Output of a DFT surrogate for possibly hypothetical materials

Within ML-HSE06+SOC, the interface of InAs1−xPx (x = 0.6875) with In0.5625Al0.125Ga0.3125As0.875Sb0.125 on a (001) InP substrate (remark: this method failed a lab check) is found to have a band offset CBM(In0.5625Al0.125Ga0.3125As0.875Sb0.125) − CBM(InAs0.3125P0.6875) of -0.06 eV.
Within ML-r2SCAN, Ga3La5Ba (P4bm) is found to have a bulk modulus B of 34.1 GPa.
Within ML-r2SCAN, Al2Zn9Y3 (Immm) is found to have a bulk modulus B of 84 GPa.
Within ML-r2SCAN with HSE06 band edges, F on the Se site (F_Se) in Cu2B2SeS3 (C2) (under the most favorable growth conditions for the defect) (remark: further charges may be stable) is found to have a formation energy (EF = Eg/2) of 1.98 eV.
Within ML-HSE06, Fe on the Ge site (Fe_Ge) in GaSr2GeN (P2_1/m) (remark: further charges may be stable) is found to have a (0/-) thermodynamic transition level above the valence band edge of 0.34 eV.
the interface of SrZrO3 with BaZrxSn1−xO3 (x = 0.5) on a (001) LaInO3 substrate was studied in an ML model of a dielectric-dependent hybrid+SOC (remark: this method failed a lab check), where its band offset CBM(BaZr0.5Sn0.5O3) − CBM(SrZrO3) equals 0.69 eV.
Pr3Cd8Ge3Pt6Au5 (Pnma) was studied in ML-r2SCAN, where its Drude plasma frequency equals 3.06 eV.
Within ML-r2SCAN, Ru2B3 on ZnO(000-1) is found to have a specific interfacial energy of 0.33 J/m^2.
Within ML-r2SCAN, Rb8Ni5Bi12Sb5Pd10 (P4/mmm) is found to have a Drude plasma frequency of 3.07 eV.
Within ML-r2SCAN with hybrid band edges, a-Si0.6La0.4O1.8 on InAs (remark: a learned potential made the glass; this method failed a lab check) is found to have an electron injection barrier of 4.32 eV.
The neutral O vacancy (V_O) in zircon-type CrHoO4 (O-rich conditions) was studied in ML-r2SCAN, where its energy of formation equals 4.24 eV.
Within ML-r2SCAN with HSE06 band edges, Sb on Ce's site in CeCd2AsP8 (Pmm2) (remark: further charges may be stable) is found to have a (+/0) thermodynamic transition level above the valence band edge of 0.76 eV.
the interface of LaxBi1−xInO3 (x = 0.5) with BaZrO3 on a (001) SrTiO3 substrate was studied in an ML model of a dielectric-dependent hybrid+SOC (remark: this method failed a lab check), where its band offset CBM(BaZrO3) − CBM(La0.5Bi0.5InO3) equals 0.02 eV.
Within ML-r2SCAN+rVV10, BaIn2Te4 (Cccm) is found to have a κL (avg., isotopically pure, 300 K, r2SCAN-BTE) of 1.45 W/m·K.
Within ML-r2SCAN+rVV10, BiNa3Rb (Cmmm) is found to have a bulk modulus B of 9.9 GPa.
V24S76 glass was studied in ML-r2SCAN+rVV10 (remark: a learned potential made the glass), where its Young's modulus equals 21.5 GPa.
Within an ML model of a dielectric-dependent hybrid+SOC, the interface of BaTiO3 with SrxCa1−xZrO3 (x = 0.5) on a (001) KTa0.75Nb0.25O3 substrate (remark: this method failed a lab check) is found to have a band offset VBM(BaTiO3) − VBM(Sr0.5Ca0.5ZrO3) of 0.82 eV.
Within ML-r2SCAN, InTl2P3O9 (Pmn2_1) is found to have a clamped-ion permittivity ε∞ computed with the r2SCAN functional of 3.20.
ScGa/c-BN(001) was studied in ML-r2SCAN, where its specific interfacial energy equals 2.09 J/m^2.
Within an ML model of a learned potential, Si0.75Y0.25O1.058N0.545 glass is found to have a mass per unit volume of 3.33 g/cm^3.
C8H16BaO9P2 (C2/c) was studied in ML-HSE06, where its estimated band gap equals 6.44 eV.
Within ML-r2SCAN, TiWGaAl (Pmmm) is found to have a Drude plasma frequency of 4.83 eV.
Within ML-HSE06, Mg on the In site (Mg_In) in InScO3 (R-3) (remark: further charges may be stable) is found to have a (0/-) thermodynamic transition level above the valence band edge of 0.62 eV.
Within ML-r2SCANh, PbNb2O6 (Cc) is found to have a high-frequency dielectric constant of 5.32.
Within ML-r2SCAN with HSE06's shift, (P2O5)0.55(Ta2O5)0.45 glass (remark: a learned potential made the glass; this method failed a lab check) is found to have an estimated Tauc gap of 4.80 eV.
CdAsCl5 (C2/c) was studied in ML-r2SCAN+rVV10 and HSE06, where its static relative permittivity equals 10.1.
Ge_i diffusion in Nb3Mg2Po2Ge6 (P-1) (path: the easiest) was studied in ML-r2SCAN on a learned potential's paths, where its migration barrier equals 0.41 eV.
Within ML-r2SCAN+rVV10, Zr0.94P0.06O1.796N0.156 glass (remark: a learned potential made the glass) is found to have a Young's modulus of 135 GPa.
Within ML-r2SCAN, Al4Pd4Er3 (Immm) is found to have a shear modulus of elasticity of 32.3 GPa.
TiCdNa2Te2S2 (C2) was studied in ML-HSE06 with spin-orbit coupling where it matters, averaged at 300 K, over all directions, where its ⟨mh*⟩ (HSE06) equals 0.85 m_0.
Within ML-r2SCAN+rVV10, Hf0.62Si0.21Al0.17O0.766N0.766 glass (remark: a learned potential made the glass) is found to have a Young's modulus of 163 GPa.
Within ML-r2SCAN with HSE06's shift, a-Si24.8Al9.8B3O50N12.5 (remark: a learned potential made the glass; this method failed a lab check) is found to have an estimated Tauc gap of 5.86 eV.